Machine-learning estimates, not calculations

crystal & method & remark & ideal work of separation [J m⁻²] \\
\hline
Pnma Sr3GeO(001) on Fm-3m YN(100) & surrogate r²SCAN+rVV10 & - & 0.57 \\
α-Ta(110) on hexagonal NbSi$_{2}$(0001) & surrogate r²SCAN+rVV10 & - & 5.15 \\
Pbam Ru5Si3(100) on I4/mmm In(101) & surrogate r²SCAN+rVV10 & - & 2.86 \\
δ-Ni$_{2}$Si(100) on trigonal CaI$_{2}$(0001) & surrogate r²SCAN+rVV10 & this method failed a lab check: work of separation & 0.5 \\
P63/mmc Ti2AlC(0001) on P63/mmc Er(10-10) & surrogate r²SCAN+rVV10 & - & 3.01 \\
P-6m2 WC(10-10) on Pm-3m YMg(100) & surrogate r²SCAN+rVV10 & - & 3.87 \\
trigonal La$_{2}$O$_{3}$(0001) on tetragonal CaMoO$_{4}$(001) & surrogate r²SCAN+rVV10 & - & 0.95 \\
rock-salt TbAs(100) on hexagonal Zr(10$\bar{1}$1) & surrogate r²SCAN+rVV10 & - & 2.56 \\
Y(0001) on Ti-ended TiB2(0001) (aluminium diboride structure) & surrogate r²SCAN+rVV10 & this method has passed no lab check, and failed one on pairs that react & 3.17 \\
Im-3m Ta(110) on P4/nmm ZrSiSe(001) & surrogate r²SCAN+rVV10 & - & 2.08 \\
cubic Ca(111) on tetragonal LaCuOS(001) & surrogate r²SCAN+rVV10 & this method failed a lab check: work of separation & 1.99 \\
cubic Mo$_{3}$Ga(111) on trigonal CaZn$_{2}$P$_{2}$(0001) & surrogate r²SCAN+rVV10 & this method failed a lab check: work of separation & 3.17 \\
hexagonal Zr(0001) on perovskite YScO$_{3}$(001) & surrogate r²SCAN+rVV10 & this method failed a lab check: work of separation & 2.33 \\
F-43m CdTe(110) on R-3m RbTbSe2(10-14) & surrogate r²SCAN+rVV10 & - & 0.38 \\
rhombohedral CaCN$_{2}$(01$\bar{1}$2) on tetragonal Zr$_{3}$GeO$_{8}$(001) & surrogate r²SCAN+rVV10 & - & 1.08 \\
orthorhombic Ge$_{2}$ON$_{2}$(100) on tetragonal BaTiO$_{3}$(110) & surrogate r²SCAN+rVV10 & - & 3.11 \\
hexagonal Pt$_{2}$B(10$\bar{1}$0) on fcc Au(110) & surrogate r²SCAN+rVV10 & - & 2.47 \\
orthorhombic CrB(111) on tetragonal MoSi$_{2}$(001) & surrogate r²SCAN+rVV10 & - & 3.54 \\
P63/mmc Hf(0001) on P212121 Ag2SiO3(001) & surrogate r²SCAN+rVV10 & this method failed a lab check: work of separation & 3.99 \\
orthorhombic BaAu$_{2}$P$_{4}$(001) on hexagonal CaP(10$\bar{1}$0) & surrogate r²SCAN+rVV10 & - & 1.67 \\
orthorhombic Pd$_{3}$S(001) on orthorhombic BaAu$_{2}$P$_{4}$(001) & surrogate r²SCAN+rVV10 & this method failed a lab check: work of separation & 2.18 \\
hexagonal MnBi(10$\bar{1}$0) on hexagonal MoN(10$\bar{1}$0) & surrogate r²SCAN+rVV10 & - & 1.45 \\
WC-type MoP(10$\bar{1}$1) on orthorhombic ZnGeN$_{2}$(100) & surrogate r²SCAN+rVV10 & this method failed a lab check: work of separation & 2.57 \\
tetragonal BaTiO$_{3}$(100) on tetragonal PbTiO$_{3}$(100) & surrogate r²SCAN+rVV10 & - & 2.58 \\
Pb(001)/Mo-terminated Mo$_{3}$Si(110) (A15 structure) stack & surrogate r²SCAN+rVV10 & this method has passed no lab check, and failed one on pairs that react & 2.57 \\
Pm-3m PbTiO3(110) on Fm-3m AgBr(100) & surrogate r²SCAN+rVV10 & - & 0.48 \\
Pm-3m KZnF3(110) on R-3m CuCrO2(1-102) & surrogate r²SCAN+rVV10 & - & 1.01 \\
hexagonal Ru(0001) on tetragonal SrHBr(001) & surrogate r²SCAN+rVV10 & this method failed a lab check: work of separation & 0.56 \\
tetragonal MoSi$_{2}$(001) on cubic V$_{3}$Si(100) & surrogate r²SCAN+rVV10 & - & 4.45 \\
Pm-3m SrTiO3(110) on Pm-3m Ca3BiN(110) & surrogate r²SCAN+rVV10 & - & 0.89 \\
rock-salt InTe(111) on antiperovskite K$_{3}$OI(100) & surrogate r²SCAN+rVV10 & this method failed a lab check: work of separation & 0.83 \\
cubic HfRu(110) on TiO$_{2}$(110) (P4$_{2}$/mnm) & surrogate r²SCAN+rVV10 & this method failed a lab check: work of separation & 2.7 \\